{"formula": "In0.875Ga0.125As0.3125P0.6875/MgSe heterostructure, pseudomorphic on AlSb(001)", "xc": "ML-HSE06 + SOC", "remark": "this method failed a lab check", "electron barrier from the first layer into the second [eV]": 1.1}
{"formula": "AlVTe2O10", "sg": "#81", "xc": "ML-DFT (r2SCAN)", "shear modulus [GPa]": 50}
{"formula": "Ca4NH5", "sg": "#166", "xc": "ML-r2SCAN+rVV10", "hole mass [m_e]": 1.0}
{"formula": "Th3ReH4O4", "sg": "Amm2", "xc": "ML-r2SCAN+rVV10", "shear modulus [GPa]": 71}
{"formula": "NbB2(10-11) (P6/mmm)/Pt5Se4(001) (P2_1/c) stack", "xc": "ML-r2SCAN+rVV10", "remark": "this method failed a lab check", "work of separation [J/m²]": 1.6}
{"formula": "Na3V5O14", "sg": "#2", "xc": "ML-r2SCAN+rVV10", "shear modulus [GPa]": 26}
{"formula": "SrPt2Ni2", "sg": "P1", "xc": "ML-DFT (r2SCAN)", "shear modulus [GPa]": 49}
{"formula": "C16H17BrN2O4", "sg": "#2", "xc": "ML-hybrid DFT (HSE06)", "predicted band gap [eV]": 3.5}
{"formula": "Mg3Pd4Ga2", "sg": "#164", "xc": "ML-DFT (r2SCAN)", "formation energy [eV/atom]": -0.6}
{"formula": "Zr4SnC2As", "sg": "#187", "case": "(0001) facet", "xc": "ML-DFT (r2SCAN)", "work function [eV]": 5.0}
{"formula": "ZnGeO2", "sg": "R3m", "case": "(11-20) surface", "xc": "ML-DFT (r2SCAN)", "surface energy [J/m2]": 0.5}
{"formula": "amorphous As43Mo29Nb23Y5 oxide", "xc": "ML-r2SCAN with HSE06's shift", "remark": "a learned potential made the glass; this method failed a lab check", "predicted Tauc gap [eV]": 4.0}
{"formula": "Ca3WO6", "sg": "#5", "case": "for T = 300 K", "xc": "ML-DFT (r2SCAN)", "isotopically pure lattice thermal conductivity [W/(m K)]": 5}
{"formula": "ScGa on top of ZnSe(110)", "xc": "ML-r2SCAN with HSE06 band edges", "remark": "this method failed a lab check", "electron barrier [eV]": 0.4}
{"formula": "(VO)2F4·3H2O", "sg": "#15", "xc": "ML-r2SCAN+U+rVV10", "remark": "without LO-TO splitting", "highest zone-center phonon [cm-1]": 3589}
{"formula": "Pd(100) (Fm-3m)/SrAu2O4(101) (I4_1/a) stack", "xc": "ML-r2SCAN+rVV10", "remark": "this method failed a lab check", "work of separation [J/m²]": 2.1}